At the ML-r2SCAN+U level, SnV2P4O14 (P1) shows a m_e* of 24.4 m_e.

According to ML-r2SCAN, TiNiSr2S5 (Cmc2_1) has a m_e* of 1.40 m_e.

According to ML-r2SCAN+rVV10, C8H13I2NO (P21) has a m_e* of 5.6 m_e.

At the ML-r2SCAN+rVV10 level, LiGeF3 (R3c) shows a m_e* of 1.24 m_e.

According to ML-r2SCAN+U, LaInCo2F12 (P-1) has a m_e* of 48 m_e.

At the ML-r2SCAN+rVV10 level, C34H22N2O6 (P-1) shows a m_e* of 6.8 m_e.

At the ML-r2SCAN+rVV10 level, C4H4CuN3O3 (Pnma) shows a m_e* of 4.5 m_e.

According to ML-r2SCAN+rVV10, Ge6H8Cl2CaN2 (C2/m) has a m_e* of 0.60 m_e.

According to ML-r2SCAN+rVV10, FrCsSiTeSeS (C2/m) has a m_e* of 1.18 m_e.

According to ML-r2SCAN, IrSrO4 (Pc) has a m_e* of 2.73 m_e.

At the ML-r2SCAN+rVV10 level, C8H12F6N3P (P-1) shows a m_e* of 6.3 m_e.

According to ML-r2SCAN, Tm4Sr2Na2Si2S13 (P-1) has a m_e* of 1.16 m_e.